Surrogate-model predictions (not simulated directly)

amorphous Fe-Y-Zr (41 at.% Y and 13 at.% Zr, balance Fe) by ML-r²SCAN (remark: a learned potential made the glass) => formation energy 0.2 eV/atom
amorphous Te22Hf50Se28 by ML-r2SCAN+rVV10 (remark: a learned potential made the glass) => formation energy -0.9 eV/atom
amorphous Al68Ti18In14 oxide by ML-r2SCAN+rVV10 (remark: a learned potential made the glass) => formation energy -3.1 eV/atom
amorphous Fe-La-Si (27 at.% La and 23 at.% Si, balance Fe) by ML-r²SCAN (remark: a learned potential made the glass) => formation energy -0.1 eV/atom
amorphous Sn-Te-S (39 at.% Te and 9 at.% S, balance Sn) by ML-r2SCAN+rVV10 (remark: a learned potential made the glass) => formation energy -0.1 eV/atom
amorphous germanium tantalum titanium silicon oxide (Ge<sub>0.37</sub>Ta<sub>0.26</sub>Ti<sub>0.23</sub>Si<sub>0.14</sub>O<sub>2.13</sub>) by ML-r2SCAN+rVV10 (remark: a learned potential made the glass) => formation energy -2.6 eV/atom
amorphous Al-Hf (48 at.% Hf, balance Al) by ML-r²SCAN (remark: a learned potential made the glass) => formation energy -0.3 eV/atom
amorphous Co30B40Ta30 by ML-r²SCAN (remark: a learned potential made the glass) => formation energy -0.2 eV/atom
amorphous tantalum germanium silicon oxide (Ta<sub>0.44</sub>Ge<sub>0.34</sub>Si<sub>0.22</sub>O<sub>2.22</sub>) by ML-r2SCAN+rVV10 (remark: a learned potential made the glass) => formation energy -2.6 eV/atom
amorphous Ga-Bi-Ge (33 at.% Bi and 20 at.% Ge, balance Ga) by ML-r2SCAN+rVV10 (remark: a learned potential made the glass) => formation energy 0.1 eV/atom
amorphous Se-As-Si-Te (29 at.% As, 25 at.% Si and 15 at.% Te, balance Se) by ML-r2SCAN+rVV10 (remark: a learned potential made the glass) => formation energy -0.1 eV/atom
amorphous Fe-Zr-Ga-Al (16 at.% Zr, 8 at.% Ga and 4 at.% Al, balance Fe) by ML-r²SCAN (remark: a learned potential made the glass) => formation energy 0.0 eV/atom
amorphous Ta-Zr-O (cation ratio Ta:Zr = 96:4) by ML-r2SCAN+rVV10 (remark: a learned potential made the glass) => formation energy -3.0 eV/atom
amorphous Ti-Al-O (cation ratio Ti:Al = 88:12) by ML-r2SCAN+rVV10 (remark: a learned potential made the glass) => formation energy -3.3 eV/atom
amorphous niobium silicon oxide (Nb<sub>0.59</sub>Si<sub>0.41</sub>O<sub>2.295</sub>) by ML-r2SCAN+rVV10 (remark: a learned potential made the glass) => formation energy -2.9 eV/atom
amorphous Zr-Ni-Al (34 at.% Ni and 15 at.% Al, balance Zr) by ML-r²SCAN (remark: a learned potential made the glass) => formation energy -0.3 eV/atom
amorphous niobium tungsten silicon oxide (Nb<sub>0.55</sub>W<sub>0.4</sub>Si<sub>0.05</sub>O<sub>2.675</sub>) by ML-r2SCAN+rVV10 (remark: a learned potential made the glass) => formation energy -2.5 eV/atom
amorphous Y43B39Si18 at 2.682 g/cm³ by ML-r2SCAN+rVV10 (remark: a learned potential made the glass) => formation energy -0.2 eV/atom
amorphous Hf59Zr28N13 oxide by ML-r2SCAN+rVV10 (remark: a learned potential made the glass) => formation energy -3.5 eV/atom
amorphous Si-Zn-O (cation ratio Si:Zn = 87:13) by ML-r2SCAN+rVV10 (remark: a learned potential made the glass) => formation energy -2.8 eV/atom
amorphous Te-Sb-As (38 at.% Sb and 14 at.% As, balance Te) by ML-r2SCAN+rVV10 (remark: a learned potential made the glass) => formation energy 0.0 eV/atom
amorphous As-Ge-Se (22 at.% Ge and 18 at.% Se, balance As) by ML-r2SCAN+rVV10 (remark: a learned potential made the glass) => formation energy 0.0 eV/atom
amorphous Nb55Si38Sc7 oxide by ML-r2SCAN+rVV10 (remark: a learned potential made the glass) => formation energy -2.9 eV/atom
amorphous B-H-Sr (35 at.% H and 7 at.% Sr, balance B, 1.976 g/cc) by ML-r2SCAN+rVV10 (remark: a learned potential made the glass) => formation energy -0.1 eV/atom